At the ML-r2SCAN level, YZnF6 (space group Fm-3m) shows an interband imaginary permittivity ε″ at 1.25 eV of 0.82.